Rough figures, taken from calculations and perturbed at random.

Checked the approximate PBE0 binding energy (positive if they attract) (Li_Be(-1) + v_O(-3) → Li_Be–v_O(-4)) for Li on Be's site next to a vacancy of O in wurtzite BeO (P63mc) (remark: some electrons of Li_Be–v_O(-4) may be the host's own; Li_Be–v_O(-4) has rearranged away from the named sites; Li_Be–v_O(-4) may not be converged; v_O(-3) has rearranged away from the named sites) and got about -1.29 eV.
System: N in place of As or P at the interface of In0.5Al0.5As on InP(001) (1.43×10¹⁴ per cm²); functional: approximate hybrid DFT (HSE06); shift of the band offsets (In0.5Al0.5As less InP): about -0.01 eV.
Going by approximate r2SCAN+rVV10, the work of separation for Amm2 BaTiO3(010) on Pnma SrY2O4(001) should be 1.99 J/m².
Applied to S for Si in the film (site 8, with 5 Ti and 3 Si as neighbours) at a contact of amorphous Ti0.50Si0.50 on Si, wide sample 9, approximate HSE06 + SOC gives the shift of the electron barrier as -0.03 eV.
This section concerns Ag migration by the interstitial mechanism in GeO2 (P42/mnm, rutile, charge +2, unpaired electrons: 1), whose migration barrier (along [0 0 1]) in approximate hybrid DFT (HSE06) is 0.02 eV.
Density functional theory with approximate DFT (r2SCAN) puts the energy relative to the main interface site (in place of Ge, in the interior of Ge) for Br as an interstitial at the interface of GaAs on Ge(110) (1.46×10¹⁴ per cm²) (remark: another sort of site lies lower) at 0.26 eV.
Evaluating the electron barrier from the first layer into the second for In0.5625Al0.25Ga0.1875As/In0.8125Al0.1875As0.9375P0.0625 on InP(001) with approximate HSE06 + SOC gives about -0.25 eV.
Checked the approximate DFT (r2SCAN) migration barrier (in all three dimensions) for Ca_{i} migration in tetragonal SrTiO3 (I4/mcm, q = +2) and got about 1.53 eV.
Result for Fm-3m VN(100) on P4mm BaTiO3(100) (remark: this method failed a lab check: work of separation), approximate r2SCAN+rVV10 level, work of separation: about 2.9 J/m².
Based on approximate r2SCAN (VASP, on a learned potential's structure, cutoff ev: 450, mesh ang: 32, semicore: True), the segregation energy per defect for a Σ13(510) molybdenum grain boundary containing one vacancy at the spacious site and another at the compressed site is estimated at -2.89 eV.
We consider vacancy-assisted diffusion of substitutional nitrogen on oxygen sites in bixbyite Sc2O3 (Ia-3, q = +1), for which the approximate hybrid DFT (HSE06) top of the highest hop in which the guest moves is about 1.05 eV.
As for an oxygen–chlorine defect pair (O_{i}–Cl_{O}) in α-Al2O3 (R-3c), the transition level above valence band (+1/-1) with approximate PBE0 comes out at about 4.67 eV.
With exchange and correlation described by approximate hybrid DFT (HSE06), the metastable transition level below conduction band (-1/-2) for a hydrogen–hydrogen defect pair (H_{i}–H_{i}) in ferroelectric orthorhombic HfO2 is about 3.9 eV.
For the electron barrier from the first layer into the second for In0.125Al0.875P/GaAs on GaAs(001), the approximate HSE06 + SOC value is about 0.08 eV.
In approximate hybrid DFT (HSE06), the segregation energy (from the interior of GaAs) associated with Te substituting for As or P at the In0.5Ga0.5P/GaAs(001) interface (1.56·10¹⁴ at./cm²) is about -0.10 eV.
With exchange and correlation described by approximate HSE06 + SOC, the electron barrier from the first layer into the second for Ge/AlAs0.625P0.375 on GaAs0.9375P0.0625(110) (remark: this method failed a lab check: barrier for electrons) is -0.35 eV.
For As on Si's site next to Zr on Si's site in α-quartz SiO2 (P3221), we find the approximate hybrid DFT (HSE06) metastable transition level above valence band (+1/0) to be about 4.3 eV.
